Q: What does an ML model of the study of adsorption in HSE06+D4 (starting from r2SCAN's structures) give for the (110) surface of Mo3Pd [Fm-3m]?
A: The adsorption energy of N by HSE06+D4 is -2.05 eV.

Q: What does an ML model of the study of adsorption in HSE06+D4 (starting from r2SCAN's structures) give for the (01-18) surface of HfTi4C5 [R-3m]?
A: The adsorption energy of OH by HSE06+D4 is -0.20 eV.

Task: estimate the ML-r2SCAN+rVV10 result for tetragonal Mg4AsTe2I [No. 121].
Answer: hole mass 1.30 m_e

Q: What does ML-DFT-r2SCAN give for a-In0.41Sn0.3Mg0.16Zn0.13O1.5 (remark: a learned potential made the glass)?
A: The static dielectric constant is 14.8.

Task: estimate the ML-DFT-r2SCAN result for MnAl2SnP4 [I-42m].
Answer: electronic permittivity by r2SCAN 8.9

Task: estimate the ML-r2SCAN with HSE06's shift result for a-Se0.73Te0.16Sb0.11 (remark: a learned potential made the glass; this method failed a lab check).
Answer: estimated Tauc gap 0.98 eV

Q: What does ML-r2SCAN with HSE06's shift give for a-Te0.35Ge0.24S0.21Si0.2 (remark: a learned potential made the glass; this method failed a lab check)?
A: The estimated Tauc gap is 0.94 eV.

Task: estimate the ML-DFT-r2SCAN result for amorphous SiO2/HfO2 with an oxide layer of Sn, at 3.6×10¹⁴ cations/cm² (remark: a learned potential made the glass; this method failed a lab check; the HfO2 is largely crystalline).
Answer: threshold shift -0.016 V

Task: estimate the ML-r2SCAN+rVV10 result for the (100) facet of orthorhombic bismuth lithium telluride Bi5Li2Te2 [No. 64].
Answer: work function 4.21 eV

Q: What does ML-DFT-r2SCAN give for the (110) facet of orthorhombic Zr-Pd-Au compound ZrPd5Au6 [No. 65]?
A: The work function is 4.94 eV.

Task: estimate the ML-DFT-HSE06 result for AgZnTiNbO6 [R3].
Answer: electronic permittivity 5.13

Task: estimate the ML-DFT-r2SCAN result for the Al2O3/Tl3Cu interface, with 7 interfacial O atoms per nm² (remark: a learned potential made the glass).
Answer: unrelaxed work of separation 2.08 J/m²

Q: What does ML-DFT-r2SCAN give for a-SiO2/(C,Nb)Ox/a-HfO2 (C:Nb = 75:25 in the interlayer) (remark: a learned potential made the glass; this method failed a lab check; the HfO2 is largely crystalline)?
A: The threshold shift is -0.431 V.

Task: estimate the ML-DFT-r2SCAN result for the Al2O3/WRu interface (remark: a learned potential made the glass).
Answer: unrelaxed work of separation 2.00 J/m²

Task: estimate the ML-r2SCAN with hybrid band edges result for amorphous Ta0.9Sr0.1O2.35 on 4H-SiC (remark: a learned potential made the glass; this method failed a lab check).
Answer: electron barrier 0.34 eV

Task: estimate the ML-DFT-r2SCAN result for the (0001) surface of Ni2Cu4N [P63/mmc].
Answer: work function 5.16 eV

Q: What does ML-r2SCAN+rVV10 with HSE06 band edges give for a Pmc21 InGaN2(100) [wurtzite (11-20)]/P63/mmc MoTe2(0001) heterostructure?
A: The valence offset (film less substrate) is -0.30 eV.

Q: What does ML-DFT-r2SCAN give for monoclinic CaScAlSiO6 [No. 5]?
A: The shear modulus is 67 GPa.

Task: estimate the ML-DFT-HSE06 result for carbon on the oxygen site (CO) in triclinic RbZn2(HPO4)(PO4) [No. 2] (remark: further charges may be stable).
Answer: transition level above valence band (0/-1) 3.94 eV

Q: What does ML-DFT-r2SCAN give for amorphous Cu68Y25B7 oxynitride with 13% N (remark: a learned potential made the glass)?
A: The static dielectric constant is 15.4.

Q: What does ML-r2SCAN+rVV10 give for the (13-1) facet of monoclinic rubidium gallium selenide RbGaSe2 [No. 15]?
A: The ionization energy is 4.97 eV.

Task: estimate the ML-r2SCAN+rVV10 result for a-Se0.95Al0.05 (remark: a learned potential made the glass).
Answer: Young's modulus 12.4 GPa

Task: estimate the ML-r2SCAN+rVV10 result for monolayer HfSe2 on HfTe2.
Answer: unrelaxed work of separation 0.23 J/m²

Task: estimate the ML-DFT-r2SCAN result for rhombohedral La-Cr-Fe compound LaCr2Fe9 [No. 166].
Answer: plasma frequency 2.62 eV

Q: What does ML-DFT-r2SCAN give for the (11-20) surface of Ti3Re2Cd [R3m]?
A: The surface energy is 2.20 J/m².

Q: What does ML-r2SCAN+rVV10 give for the monolayer ZrS3/Pt3Sn(111) interface?
A: The unrelaxed work of separation is 0.86 J/m².

Task: estimate the ML-r2SCAN on a learned potential's paths result for sulfur vacancy diffusion in tetragonal La10Ge2Bi3Se4S6 [No. 139] (path: the easiest).
Answer: migration barrier 2.26 eV

Task: estimate the ML-DFT-r2SCAN result for Sc5AsTe5 [P3m1].
Answer: estimated band gap 0.00 eV

Task: estimate the ML model of a dielectric-dependent hybrid with spin–orbit coupling result for the BiScO3/PbHfO3 interface (substrate: BiLuO3(001)) (remark: this method failed a lab check).
Answer: electron barrier from the first layer into the second 0.14 eV

Q: What does ML-r2SCAN+rVV10 give for Fm-3m CaF2(111) on I4/mmm Pr2O2Te(101) (remark: this method failed a lab check)?
A: The work of separation is 0.50 J/m².

Task: estimate the ML-r2SCAN+rVV10 result for the monolayer BiOBr/Os(10-10) interface.
Answer: unrelaxed work of separation 0.64 J/m²

Task: estimate the ML-DFT-r2SCAN result for Rb3La3Ta6PdO23 [P1] (remark: without LO-TO splitting).
Answer: highest zone-center phonon 938 cm⁻¹